Estimates, from a fitted model

ML-estimated static relative permittivity
Cl4 K3 O3 P1 Zn1 is 6.0
SrBaGeO4 [Pna21] is 13.5
Pr2 S5 Te2 Zr2 is 29.4
CaSi2La1.94Ga0.06O8 is 12.9
O6 Sc2 Se1 is 14.3
Ni1 O8 Ta2 Zr1 is 26.1
Ba1 Ge1 O5 Sn1 is 12.2
Ba5 Nb3 O15 Sb1 is 28.3
potassium metatitanate (K2TiO3) is 10.4
scandium tribromide (ScBr3) is 7.3
K5Al2C8NO20 is 5.3
Mn0.12Mg0.88O is 10.5
Ca3 F2 O5 W1 is 13.7
Lu3 Rb2 S8 Ta1 is 13.4
Ag1 Gd1 O2 is 10.9
CsMg0.33Se1.67O6 [Fd-3m] is 6.7
Ba2 Ge2 O7 Sr1 is 10.8
Ca2NiTeO6 is 13.3
Ba1 Cu1 Eu2 O5 is 18.7
O8 Pb3 Zn2 is 14.0
Eu1 O6 Sn1 Ta1 is 20.7
Ca6 O8 Ti1 is 13.7
SmH3 [Cmcm] is 19.0
O9 Si3 Sr1 Ti1 [P-6c2] is 9.3
Ge7 Mn2 O22 Sn2 Sr2 is 9.5
Eu1 Nb1 O6 Sr2 is 31.5
B0.73Y0.27VO4 [I4_1/amd] is 9.2
Co1 Mo1 O6 W1 is 19.0
Be1 Fe1 H1 O5 Si1 [P2_1/c] is 9.5
Zn2Te3O7.84Br0.16 is 16.3
MgFePRh2O8 is 10.0
O9 Sn2 Sr3 Zr1 is 19.7